Estimates, from a fitted model

# ML-estimated melting point [kelvin]; ML-estimated average atomic volume [Å^3]; ML-estimated Young modulus [GPa]; ML-estimated bulk modulus [GPa]; ML-estimated thermal conductivity [W/(m K)]
CaC$_4$F$_6$: 540, 13.46, 20.4, 18, 2.09
Bi$_2$TePd$_3$S: 940, 21.9, 46.6, 69, 10.4
Ti$_3$Fe$_4$O$_{12}$: 1800, 10.69, 220, 190, 5.8
CaNiP8: 1200, 17.98, 111, 71, 4.04
Br5Cd2I: 640, 31.7, 20.6, 17, 0.51
CoNaS$_2$: 1300, 17.27, 91, 65, 4.64
Er3Te2Rh3Hg13O24: 1200, 15.80, 72, 90, 1.24
Cr6Al3Pb2Rh2: 1500, 15.46, 154, 120, 3.70
Ibam Ca$_{0.05}$Zn$_{0.95}$Br$_2$: 660, 29.9, 19.8, 15, 1.22
K$_{0.63}$Cs$_{0.37}$Cl: 940, 34.3, 21.4, 17, 1.68
FNi2: 1300, 10.57, 132, 140, 33.3
Na6YP3: 1200, 23.3, 51, 35, 1.84
K$_2$Se$_2$S$_3$: 550, 28.0, 22.5, 16, 1.05
GeIrBr$_7$: 500, 30.7, 18.3, 12, 1.04
Rb0.08Cs1.92MoBr6: 840, 34.0, 16.0, 12, 0.63
tin tetrachloride (SnCl$_4$): 290, 31.7, 11.8, 8, 1.25
CsLuZnSb$_2$: 1300, 32.4, 41.1, 29, 1.11
K$_4$BeSb$_2$: 930, 39.0, 16.8, 15, 1.43
Li$_3$Ga$_3$Sb$_4$: 900, 23.5, 47.9, 39, 2.96
Al2Cu8GeSe9: 1200, 20.3, 70, 65, 1.55
KVSb: 1300, 28.8, 40.4, 28, 3.86
P2$_1$/c N$_6$Cl$_4$O$_2$: 240, 19.14, 10.9, 7.5, 1.72
rubidium lead fluoride (RbPbF$_3$) (Pm$\bar{3}$m): 920, 21.1, 39.4, 37, 1.16
ZrSn$_7$S$_{16}$: 1100, 22.9, 55, 33, 2.57